Estimated by a model fitted to DFT

[surrogate r2SCAN+rVV10] CuPd(110) bonded to Sr-terminated orthorhombic perovskite-type SrHfO3(101) (remark: this method failed a lab check: a work of adhesion's change between two substrates): separation work = 1.43 J m-2
[surrogate r2SCAN+rVV10] body-centered tetragonal In(110)/tetragonal Ti5Si4(100) interface: ideal work of separation (W_sep) = 2.2 J m-2
[surrogate r2SCAN+rVV10] P6/mmm NdGa2(0001) on Pmmn TaNi3(001): ideal work of separation (W_sep) = 3.43 J m-2
[surrogate r2SCAN+rVV10] Im-3m Nb(110) on I41/amd ScPO4(100) (remark: this method failed a lab check: work of separation): ideal work of separation (W_sep) = 1.32 J m-2
[surrogate r2SCAN+rVV10] hexagonal Nb5N6(10-12)/loellingite FeAs2(010) interface (remark: this method failed a lab check: work of separation): ideal work of separation (W_sep) = 1.85 J m-2
[surrogate r2SCAN+rVV10] hexagonal Hf(0001)/cubic Si(110) interface (remark: this method failed a lab check: work of separation): ideal work of separation (W_sep) = 3.68 J m-2
[surrogate r2SCAN+rVV10] antiperovskite Ti3AlC(100)/hexagonal ZrB2(10-11) interface: ideal work of separation (W_sep) = 3.95 J m-2
[surrogate r2SCAN+rVV10] Ir(001) bonded to aluminium diboride-type YB2(10−11) (remark: this method has passed no lab check, and failed one on pairs that react): separation work = 4.47 J m-2
[surrogate r2SCAN+rVV10] Cu(001) bonded to Al-terminated aluminium diboride-type AlB2(0001) (remark: this method has passed no lab check, and failed one on pairs that react): separation work = 3.42 J m-2
[surrogate r2SCAN+rVV10] R-3c InF3(0001) on Fm-3m CeO2(111): ideal work of separation (W_sep) = 0.79 J m-2
[surrogate r2SCAN+rVV10] rhombohedral Ga2O3(0001)/trigonal Er2O2Se(0001) interface: ideal work of separation (W_sep) = 1.17 J m-2
[surrogate r2SCAN+rVV10] orthorhombic Zr3AlN(010)/η′-Cu6Sn5(001) interface: ideal work of separation (W_sep) = 3.32 J m-2
[surrogate r2SCAN+rVV10] orthorhombic BiTi8O7(010)/tetragonal LaCuOS(101) interface (remark: this method failed a lab check: work of separation): ideal work of separation (W_sep) = 1.4 J m-2
[surrogate r2SCAN+rVV10] hexagonal Nb5N6(10-12)/brownmillerite-type Ca2Al2O5(010) interface (remark: this method failed a lab check: work of separation): ideal work of separation (W_sep) = 2.29 J m-2
[surrogate r2SCAN+rVV10] hexagonal Hf(10-10)/monoclinic Pd5B2(100) interface: ideal work of separation (W_sep) = 4.73 J m-2
[surrogate r2SCAN+rVV10] Pbam Ru5Si3(010) on Pnma Ca2Ge(001) (remark: this method failed a lab check: work of separation): ideal work of separation (W_sep) = 2.43 J m-2